Machine-learning estimates, not calculations

1. R3̄m PtCoO₂(0001)/Pnma NiGe(001): ML-predicted r2SCAN+rVV10 ideal work of separation 4.5 J/m^2
2. Pm-3m HoHg(100) on Fd-3m C(111): ML-predicted r2SCAN+rVV10 (remark: this method failed a lab check: work of separation) ideal work of separation 4.3 J/m^2